# Properties predicted by machine learning (not calculations)

Ni2In-type strontium dihydride; ML-r2SCAN shifted to the HSE06 gap; refractive index at a wavelength of 589 nm 2.1
monoclinic RhGaAl (space group P2_1/m, No. 11); ML-DFT-r2SCAN; width of the hyperbolic region 0.04 eV